Estimates for ideal, clean interfaces

| Compound | Theory | Remark | Work of separation [J/m^2] |
|---|---|---|---|
| Ir(111) on top of Mo₂C(101) | ML-estimated r²SCAN+rVV10 | - | 4.64 |
| δ-NbN(100) on top of ZnSb₂O₆(100) | ML-estimated r²SCAN+rVV10 | this method failed a lab check: work of separation | 2.8 |
| YbIn(110) on top of BAs(110) | ML-estimated r²SCAN+rVV10 | this method failed a lab check: work of separation | 1.76 |
| Mo₂N(001) on top of MgF₂(100) | ML-estimated r²SCAN+rVV10 | this method failed a lab check: work of separation | 0.94 |